## La1 W2 (space group Fd3̄m)
ML-r²SCAN results
energy of formation: 0.26 eV/atom

## Zr-terminated ZrB₂(0001)/CoAl(110) interface
ML-r2SCAN+rVV10 results
remark: this method failed a lab check
work of separation: 4.47 J/m²

## Ti4Ru3Pt (space group Pmmm)
ML-r²SCAN results
plasma frequency: 4.32 eV

## AuBr₃ bilayer
ML-r2SCAN+rVV10 results
remark: this method failed a lab check
work of separation: 0.226 J/m²

## Hf3 I18 Pt2 (space group P4̄3m)
ML-HSE06 results
estimated band gap: 1.66 eV

## CdC₄N₂H₄Cl₂ (space group P2₁2₁2₁)
ML-r2SCAN+rVV10 results
mean electron mass: 5.1 m_e

## As1 Mo16 N11 V4 (space group P6̄m2)
ML-r²SCAN results
shear modulus: 168 GPa

## Ag1 Mn4 S4 Te4 (space group I4/mmm)
ML-r2SCAN+rVV10 results
remark: without LO-TO splitting
top optical phonon: 312 cm-1

## SrBiO₃(011) (P2₁/c)/SrMoO₄(112) (I4₁/a)
ML-r2SCAN+rVV10 results
remark: this method failed a lab check
work of separation: 0.87 J/m²

## I4/mmm Ba2ZrS4(001) on Fd-3m ZnGa2O4(110), fit 2
ML-r2SCAN+rVV10 results
remark: this method failed a lab check
work of separation: 1.02 J/m²

## Ti (space group P6₃/mmc), dilute Cu impurity
ML-r²SCAN results
heat of solution from its element: 0.38 eV

## Ge2 O7 Pr2 (space group P2₁/c)
ML-r²SCAN results
shear modulus: 40.2 GPa

## C5 Sc4 (space group I4/m), (132) surface
ML-r²SCAN results
work function: 3.22 eV

## amorphous B48Y27Mg16Al9 oxynitride with 20% N
ML-r2SCAN+rVV10 results
remark: a learned potential made the glass
density: 3.46 g/cm³

## O8 Ta1 Y1 Zr2 (space group P2/c), (101̄) surface, from the bulk band edges
ML-HSE06 results
ionization energy: 7.62 eV

## C20H12Ag2O4 (space group C2/c)
ML-r2SCAN+rVV10 results
shear modulus: 7.9 GPa

## BeTe(001) covered by Sc₂Pt
ML-r2SCAN with HSE06 band edges results
remark: this method failed a lab check
electron barrier: 1.36 eV

## amorphous Si37Al35Hf28 oxynitride with 20% N
ML-r2SCAN+rVV10 results
remark: a learned potential made the glass
Young's modulus: 135 GPa

## interface of β-(AlₓSc₁₋ₓ)₂O₃ (x = 0.625) with β-Al₁.₂₅In₀.₂₅Ga₀.₅O₃ on a (2̄01) β-In₀.₂₅Ga₁.₇₅O₃ substrate
an ML model of a dielectric-dependent hybrid+SOC results
remark: this method failed a lab check
electron barrier from the first layer into the second: -0.78 eV

## β-gallia-type Ga₂O₃(100)/Na(110) interface
ML-r2SCAN+rVV10 results
remark: this method failed a lab check
work of separation: 0.73 J/m²

## LiGaS2 (space group I-42d), (101) surface
ML-r2SCAN+rVV10 results
surface energy: 0.75 J/m2

## interface of In₀.₆₂₅Ga₀.₃₇₅As₀.₈₇₅Sb₀.₁₂₅ with InₓAl₁₋ₓP (x = 0.0625) on a (001) GaAs substrate
ML-HSE06+SOC results
remark: this method failed a lab check
electron barrier from the first layer into the second: 0.24 eV

## interface of ZnSe with In₀.₃₇₅Al₀.₁₂₅Ga₀.₅As₀.₅₆₂₅P₀.₄₃₇₅ on a (001) AlP₀.₇₅Sb₀.₂₅ substrate
ML-HSE06+SOC results
remark: this method failed a lab check
hole barrier from the first layer into the second: -0.73 eV

## Bi2 Mo4 O11 (space group P2₁/c)
ML-r²SCAN results
electronic permittivity: 8.6

## W(110) on ZnWO4(010) (wolframite structure)
ML-r2SCAN+rVV10 results
remark: this method failed a lab check
work of separation: 1.65 J/m²

## SiO₂/HfO₂ (amorphous, oxide dipole layer with Nb/Ti = 75/25)
ML-r²SCAN results
remark: a learned potential made the glass; this method failed a lab check; the HfO2 is largely crystalline
threshold shift: -0.199 V

## Mg3Be4Te7 (space group P3m1)
ML-r2SCAN and r2SCAN+rVV10 results
static permittivity: 8.4

## Zn solute in Al at 700 K
ML-r²SCAN results
free energy of segregation to grain boundaries: -0.16 eV

## amorphous C61H21Si9N9 at 2.733 g/cm³
ML-r2SCAN+rVV10 results
remark: a learned potential made the glass
Young's modulus: 341 GPa

## Ca1 S8 V4 (space group F4̄3m), (110) surface
ML-r²SCAN results
ionization energy: 5.26 eV

## Fe4 P12 Sc1 (space group Im3̄), Fe/Sc site exchange, charge: 0
ML-r²SCAN results
energy to exchange two nearby atoms: 5.57 eV

## Ca1 K2 Te4 U1 (space group P2/m), (001) surface
an ML model of the study of adsorption in HSE06+D4 (starting from r2SCAN+rVV10's structures) results
adsorption energy of O by HSE06+D4: 1.02 eV